According to an ML model of a learned potential, amorphous Ge26Sb17Mg7Se50 has a ρ of 4.75 g cm⁻³. According to an ML model of a learned potential, amorphous titanium silicon scandium oxide (Ti$_{0.42}$Si$_{0.39}$Sc$_{0.19}$O$_{1.905}$) has a ρ of 3.24 g cm⁻³. According to an ML model of a learned potential, a-Te-As-Ga-Si (19 at.% As, 15 at.% Ga and 11 at.% Si, balance Te) has a ρ of 4.89 g cm⁻³. At the ML model of a learned potential level, amorphous Y55Si38Al7 oxynitride with 12% N shows a ρ of 4.17 g cm⁻³. According to an ML model of a learned potential, amorphous aluminum silicon yttrium oxide (Al$_{0.46}$Si$_{0.39}$Y$_{0.15}$O$_{1.695}$) has a ρ of 2.98 g cm⁻³. At the ML model of a learned potential level, amorphous La55Si38Sc7 oxide shows a ρ of 4.89 g cm⁻³. According to an ML model of a learned potential, amorphous Sc50Si50 oxynitride with 8% N has a ρ of 3.05 g cm⁻³. According to an ML model of a learned potential, a-Si-La-O (cation ratio Si:La = 83:17) has a ρ of 2.89 g cm⁻³. At the ML model of a learned potential level, a-Te-As-Se-Si (32 at.% As, 23 at.% Se and 8 at.% Si, balance Te) shows a ρ of 4.67 g cm⁻³. At the ML model of a learned potential level, amorphous S79Mg14La7 oxynitride with 14% N shows a ρ of 3.18 g cm⁻³. At the ML model of a learned potential level, a-Te-S (12 at.% S, balance Te) shows a ρ of 5.60 g cm⁻³. At the ML model of a learned potential level, a-SiSrTaON (23.6 at.% Si, 10.6 at.% Sr, 5.1 at.% Ta, 41.3 at.% O and 19.4 at.% N) shows a ρ of 3.99 g cm⁻³. At the ML model of a learned potential level, a-Si-Al-Ta-O (cation ratio Si:Al:Ta = 81:14:5) shows a ρ of 2.48 g cm⁻³. According to an ML model of a learned potential, a-SiYON (25.9 at.% Si, 12.8 at.% Y, 41.7 at.% O and 19.6 at.% N) has a ρ of 3.58 g cm⁻³. According to an ML model of a learned potential, amorphous As49Si7Se27S17 has a ρ of 3.71 g cm⁻³. According to an ML model of a learned potential, amorphous La59Si34Sc7 oxynitride with 27% N has a ρ of 5.19 g cm⁻³.